Machine-learning estimates for possibly hypothetical materials (not calculations)

When the Rh(111)–single-layer HfS2 interface is calculated with ML-r2SCAN+rVV10, the unrelaxed work of separation is 1.64 J/m². When NaSr2IrO6 [P1, no. 1] is calculated with ML-HSE06, the estimated band gap is 1.19 eV. When NaLiZrSe3 [P-1, no. 2] is calculated with ML-r²SCAN, the electronic permittivity is 7.08. When OsAl2(001) covered by cubic GaN(110) is calculated with ML-r2SCAN+rVV10 with HSE06 band edges, the valence offset (film less substrate) is -1.69 eV. We ran ML-r2SCAN+rVV10 on a MoSi2(001)/ZnCr2O4(110) junction, fit 2 (remark: this method failed a lab check) and found that its work of separation is 2.25 J/m². When Sb vacancy in BaSi2O2Sb2 [Pbcn] is calculated with ML-DD-RSH-CAM (remark: further charges may be stable), the transition level above valence band (0/-1) is 0.85 eV. We ran ML-r2SCAN+rVV10 on the Os(0001)–ZrSiO4(101) interface (remark: this method failed a lab check) and found that its work of separation is 1.21 J/m². We ran ML-r²SCAN on a (0001)-oriented surface of Pt2SnBi [P-6m2, no. 187] and found that its work function is 4.30 eV. We ran ML-r2SCAN and r2SCAN+rVV10 on RbTl3Pd8Se12 [P-3m1, no. 164] and found that its static dielectric constant is 19.2. We ran ML-r2SCAN+rVV10 on a GaS(0001)/Rh(100) junction (remark: this method failed a lab check) and found that its work of separation is 1.38 J/m². When In2SeSO3 [Fddd, no. 70] is calculated with ML-r²SCAN, the static dielectric constant is 18.3. We ran ML-r²SCAN on Na3IrF6 [P21/c] and found that its shear modulus is 20.6 GPa. When Ge as a dilute alloying solute in Ag is calculated with ML-r²SCAN, the heat of solution from its element is 0.46 eV. When a (001)-oriented surface of YSbO4 [P2/c, no. 13] (from the bulk band edges) is calculated with ML-r²SCAN, the ionization potential is 7.74 eV. When Cs2HfI4Br2 [C2/m, no. 12] is calculated with ML-r2SCAN+rVV10, the shear modulus is 6.8 GPa. We ran ML-r2SCAN with HSE06's shift on a-(B2O3)0.575(SiO2)0.331(SrO)0.094 (remark: a learned potential made the glass; this method failed a lab check) and found that its estimated Tauc gap is 7.57 eV.